Read every value below as a machine-learned estimate of what the stated method would give, not as a calculation or measurement. Some random noise has been added.

The value we adopt for the ML-HSE06 binding energy (separated minus paired, all defects neutral) of Cd on the In sublattice and the As vacancy on neighbouring sites in InGaAs2 is about 1.5 eV.
At the ML-HSE06 level, the pair dissociation energy (energy needed to split the neutral pair into isolated neutral defects) for a complex of the Nb_Ga substitutional defect and the Se-on-As substitution at nearest-neighbour separation in zinc-blende GaAs is about 0.53 eV.
Within ML-HSE06, the binding energy for one Au atom in an interstitial position with a single Hf interstitial as its nearest neighbour in Hf0.5Zr0.5O2 in hafnia's polar orthorhombic form, with Hf and Zr in alternate (001) planes (remark: all defects neutral) comes to 3.0 eV.
The ML-HSE06 data give the binding energy for a single C interstitial and interstitial Au in adjacent positions in the AlAs lattice (remark: all defects neutral) as 1.32 eV.
For one Mn atom in place of a host W atom paired with a single As atom replacing S at nearest-neighbour distance in monolayer WS2, we find the ML-HSE06 neutral-pair binding energy (positive when the pair is more stable than its separate neutral parts) to be 1.3 eV.
The binding energy (neutral pair relative to its separate neutral parts, positive if bound) obtained with ML-HSE06 for one Mn atom in an interstitial position in the first coordination shell of Li on the Al sublattice in AlAs (F-43m) is 2.6 eV.
Applied to the Bi_Mo substitutional defect and Si substituting for Se in adjacent positions in the monolayer MoSe2 lattice, ML-HSE06 gives the defect binding energy (pair and separate parts all uncharged, positive means bound) as about 0.8 eV.
The ML-HSE06 number for the neutral complex binding energy of the 1NN complex of one F atom adsorbed on the sheet with one Zr atom in place of a host W atom in monolayer WS2 is 1.3 eV.
Within the ML-HSE06 approximation, the binding energy (separated minus paired, all defects neutral) for the nearest-neighbour configuration of Se occupying one N site and the Li_i defect in wurtzite AlN takes the value 0.4 eV.
At the ML-HSE06 level, the neutral-pair binding energy (positive when the pair is more stable than its separate neutral parts) for one H atom in place of a host O atom and substitutional As on the O site side by side in SrTiO3 (I4/mcm) is 0.7 eV.
